At the ML-r²SCAN level, La2CuIn (I4/mmm) shows a minimum plasma frequency of 3.12 eV.
At the ML-r²SCAN level, Os2In5 (P4/mbm) shows a minimum plasma frequency of 2.50 eV.
According to ML-r²SCAN, ZrCr2As (Cmcm) has a minimum plasma frequency of 1.56 eV.
At the ML-r²SCAN level, Pt7GaSb2 (I4/mmm) shows a minimum plasma frequency of 3.99 eV.
At the ML-r²SCAN level, TiNi4P2 (R-3m) shows a minimum plasma frequency of 3.22 eV.
According to ML-r²SCAN, Hf5FeZn4 (P4/mmm) has a minimum plasma frequency of 1.61 eV.
At the ML-r²SCAN level, MgAg2 (P6/mmm) shows a minimum plasma frequency of 7.91 eV.
According to ML-r²SCAN, Sc5RuAg4 (P4/mmm) has a minimum plasma frequency of 4.35 eV.
At the ML-r²SCAN level, Y4Ge2OS (P2/m) shows a minimum plasma frequency of 1.52 eV.
According to ML-r²SCAN, Nb4V8Ga5Re5 (P-1) has a minimum plasma frequency of 1.99 eV.
According to ML-r2SCAN+U, VIrPO6 (P-31c) has a minimum plasma frequency of 1.02 eV.
At the ML-r²SCAN level, Sr3Ca3Ga2Fe18Sn6Pd3 (R3m) shows a minimum plasma frequency of 1.56 eV.
At the ML-r²SCAN level, Ta2NiB2 (Immm) shows a minimum plasma frequency of 3.50 eV.
According to ML-r²SCAN, TaVMo2B4 (Amm2) has a minimum plasma frequency of 4.95 eV.
At the ML-r²SCAN level, TiWB2 (I4_1md) shows a minimum plasma frequency of 2.87 eV.
At the ML-r²SCAN level, Lu3Mn3Ga2Si (P-1) shows a minimum plasma frequency of 1.16 eV.
At the ML-r2SCAN+rVV10 level, LiNdBi2 (P4/nmm) shows a minimum plasma frequency of 1.61 eV.
At the ML-r²SCAN level, Ba3LaZn8 (R3m) shows a minimum plasma frequency of 3.56 eV.
At the ML-r²SCAN level, Mn2Pd3Pt4 (C2/m) shows a minimum plasma frequency of 2.50 eV.
According to ML-r²SCAN, MnCr2Te6 (C2/m) has a minimum plasma frequency of 2.58 eV.
According to ML-r²SCAN, Co4Ge2P9Au3 (P21/c) has a minimum plasma frequency of 1.61 eV.
At the ML-r2SCAN+rVV10 level, GdCuHg10Se4S8 (P1) shows a minimum plasma frequency of 0.36 eV.
According to ML-r²SCAN, MgAl3VNi14 (Immm) has a minimum plasma frequency of 2.14 eV.
According to ML-r²SCAN, ordered CuTe0.25Se0.75 (Pmn2_1) has a minimum plasma frequency of 3.39 eV.
At the ML-r²SCAN level, Hf3Fe8Ga (P3_221) shows a minimum plasma frequency of 2.05 eV.
According to ML-r²SCAN, Ba2Ir4Sn3Bi (R3) has a minimum plasma frequency of 1.85 eV.
According to ML-r²SCAN, MgRuSn2 (Cmcm) has a minimum plasma frequency of 2.14 eV.
At the ML-r²SCAN level, Zr2PdSe3Al2 (P3m1) shows a minimum plasma frequency of 0.95 eV.
At the ML-r²SCAN level, HfTiMoAl (P4mm) shows a minimum plasma frequency of 3.24 eV.
According to ML-r²SCAN, Al7Pt3 (P6_3mc) has a minimum plasma frequency of 2.88 eV.
At the ML-r²SCAN level, IrPt9Bi2 (P4/mmm) shows a minimum plasma frequency of 2.19 eV.
According to ML-r²SCAN, ScMg2Co (R3m) has a minimum plasma frequency of 2.64 eV.